ML estimates for real and hypothetical materials (not calculations):

[ML-r2SCAN] K2Ac(NO3)5·2H2O [Fdd2]: electron band mass = 18.8 mₑ
[ML-r2SCAN with HSE06 band edges] CoGa on AlN(0001) (remark: this method failed a lab check): n-SBH = 2.47 eV
[ML-HSE06] (010)-oriented AlBInSb3 surface [Imm2, no. 44], from the bulk band edges: ionization energy = 4.64 eV
[ML-r2SCAN, from the Fermi surface] Al2FeInIr2Rh4 [P-1, no. 2]: mean plasma energy ħω_p = 3.31 eV
[ML-r2SCAN on a learned potential's paths] PdTe [P6_3/mmc, no. 194], palladium vacancy (V_Pd) diffusion, path: the easiest: migration energy = 0.65 eV
[ML-r2SCAN+rVV10] BiMnIn2S6 [P21/m]: shear modulus of elasticity = 18.2 GPa
[ML-r2SCAN] F4La2LiO8Ta2Y [C2/c, no. 15]: shear modulus of elasticity = 52 GPa
[ML-r2SCAN+U and HSE06] CdCo2O4 [Imma]: optical dielectric constant = 5.52
[ML-r2SCAN] amorphous Nb68W32 oxide (remark: a learned potential made the glass): dielectric constant κ (static) = 17.6
[ML-r2SCAN+rVV10] V [P6_3/mmc, no. 194], dilute Sc solute: enthalpy of solution from the pure element = 1.20 eV
[ML-r2SCAN] Co [Fm-3m], dilute S solute: enthalpy of solution from the pure element = 0.73 eV
[ML-HSE06] Y2Lu2NiGe2Au [P21]: formation enthalpy = -0.88 eV atom⁻¹
[ML-r2SCAN+rVV10] Ge4OSe3 [P-1, no. 2], at 300 K: κ_L (isotopically pure) = 3.6 W/(m K)
[ML-r2SCAN] ordered Zn0.5Mg0.5O [R-3m, no. 166]: low-frequency dielectric constant = 16.0
[an ML model of a dielectric-dependent hybrid with spin–orbit coupling] interface of Pb0.5Sr0.5TiO3 with Y0.5La0.5ScO3 grown on PrScO3(001) (remark: this method failed a lab check): barrier height for holes going from Sr0.5Pb0.5TiO3 to La0.5Y0.5ScO3 = 0.99 eV
[ML-HSE06 with spin–orbit coupling] interface of In0.0625Al0.125Ga0.8125N with Ga0.3125Al0.6875N grown on In0.0625Al0.6875Ga0.25N(0001) (remark: this method failed a lab check): barrier height for electrons going from In0.0625Al0.125Ga0.8125N to Al0.6875Ga0.3125N = 0.91 eV
[ML-r2SCAN+rVV10] Ag2Cl6Os [P-3, no. 147]: bulk modulus B = 25.2 GPa
[ML-r2SCAN+rVV10] GeAsSe bilayer (remark: this method failed a lab check): interlayer separation energy = 0.272 J m⁻²
[an ML model of a dielectric-dependent hybrid with spin–orbit coupling] interface of SrHf0.75Zr0.25O3 with Pb0.5Sr0.5HfO3 grown on PbZr0.25Sn0.75O3(001) (remark: this method failed a lab check): barrier height for electrons going from SrZr0.25Hf0.75O3 to Sr0.5Pb0.5HfO3 = -0.71 eV
[ML-r2SCAN] Cs2ZrGe3O9 [P63/m], (21-30) surface: ionization energy = 6.03 eV
[ML-r2SCAN] CoNi4Rh [C2/m]: ħω_p = 5.70 eV
[ML-r2SCAN+rVV10] bilayer InSb2S4Cl (remark: this method failed a lab check): interlayer separation energy = 0.412 J m⁻²
[ML-r2SCAN+U] MnO3Sn [C2/c, no. 15]: formation enthalpy = -1.95 eV atom⁻¹
[ML-r2SCAN] BaYMgPO6 [P42/mmc], neutral O vacancy, O-rich: E_f = 5.85 eV
[ML-r2SCAN+rVV10] KSrGaN6 [P-3m1], (10-11) surface: specific surface energy = 0.44 J m⁻²
[ML-r2SCAN] Y3Pd2Al4 [C2/m]: shear modulus of elasticity = 47.2 GPa
[ML-HSE06] (10-14)-oriented Al4Cr2Ga2NaO14 surface [R-3, no. 148], from the bulk band edges: ionization energy = 7.58 eV
[ML-r2SCAN with HSE06 band edges] Si [Fd-3m, no. 227], interstitial hydrogen atom (remark: further charges may be stable): transition level ε(+1/0) measured from the VBM = 0.76 eV
[ML-r2SCAN+rVV10] R-3c Cr2O3(0001) on F-43m GaP(110) (remark: this method failed a lab check): work of interfacial separation = 0.81 J m⁻²
[ML-r2SCAN] HoBiSc2(BO3)4 [P1], (010) surface: specific surface energy = 0.87 J m⁻²
[ML-HSE06] Ag3NbS4 [Pmn21], (100) surface, from the bulk band edges: ionization energy = 6.41 eV
[an ML model of a dielectric-dependent hybrid with spin–orbit coupling] interface of β-Ga1.5In0.5O3 with β-Ga1.75In0.25O3 grown on β-Al1.5In0.5O3(001) (remark: this method failed a lab check): barrier height for electrons going from β-In0.5Ga1.5O3 to β-In0.25Ga1.75O3 = 0.17 eV